At the ML-DFT (r2SCAN) level, triclinic Tb₂CoS₂O₁₄Te₂ [P-1] (evaluated at temperature T = 300 K) shows a phononic thermal diffusivity of 0.73 mm²/s.
According to ML-DFT (r2SCAN), monoclinic Ti₄Pb₂O₉F₂ [C2/m] (evaluated at temperature T = 300 K) has a phononic thermal diffusivity of 0.74 mm²/s.
According to ML-r2SCAN+U, cubic Fe₃CaO₄ [Pm-3n] (evaluated at temperature T = 300 K) has a phononic thermal diffusivity of 3.44 mm²/s.
According to ML-DFT (r2SCAN), triclinic Zr₃Lu₄O₁₂ [P1] (evaluated at temperature T = 300 K) has a phononic thermal diffusivity of 1.21 mm²/s.
At the ML-DFT (r2SCAN) level, monoclinic Ba₂CdLa₂O₆ [C2/m] (evaluated at temperature T = 300 K) shows a phononic thermal diffusivity of 0.95 mm²/s.
According to ML-DFT (r2SCAN), NASICON-type TlTi₂P₃O₁₂ (evaluated at temperature T = 300 K) has a phononic thermal diffusivity of 0.83 mm²/s.
At the ML-DFT (r2SCAN) level, orthorhombic RhInZnO₄ [Imma] (evaluated at temperature T = 300 K) shows a phononic thermal diffusivity of 7.9 mm²/s.
At the ML-r2SCAN+U level, orthorhombic Al₂MnTeO₈ [Cmmm] (evaluated at temperature T = 300 K) shows a phononic thermal diffusivity of 12.6 mm²/s.
According to ML-DFT (r2SCAN), Gd4Si3O12 [P-1] (at 300 K) has a phononic thermal diffusivity of 0.88 mm²/s.
According to ML-r2SCAN+U, orthorhombic TiNiCdO₄ [Imma] (evaluated at temperature T = 300 K) has a phononic thermal diffusivity of 1.94 mm²/s.
At the ML-r2SCAN+U level, Cr8Ni6O11F25 [Amm2] (at 300 K) shows a phononic thermal diffusivity of 1.82 mm²/s.
According to ML-DFT (r2SCAN), tetragonal PtGd₂SrO₅ [P4/mbm] (evaluated at temperature T = 300 K) has a phononic thermal diffusivity of 0.95 mm²/s.
At the ML-DFT (r2SCAN) level, tetragonal Ga₂FeTe₄ [I-42m] (evaluated at temperature T = 300 K) shows a phononic thermal diffusivity of 5.4 mm²/s.
According to ML-r2SCAN+U, triclinic V₂HfScO₆ [P1] (evaluated at temperature T = 300 K) has a phononic thermal diffusivity of 3.56 mm²/s.
At the ML-DFT (r2SCAN) level, rhombohedral MoSc₆O₁₂ [R-3] (evaluated at temperature T = 300 K) shows a phononic thermal diffusivity of 1.54 mm²/s.
According to ML-DFT (r2SCAN), monoclinic CrON [C2/m] (evaluated at temperature T = 300 K) has a phononic thermal diffusivity of 12.6 mm²/s.